At the ML-PBEsol level, CuIrGe (Cmcm) shows a lead of parallel spins over the best other order of -1 meV per magnetic atom.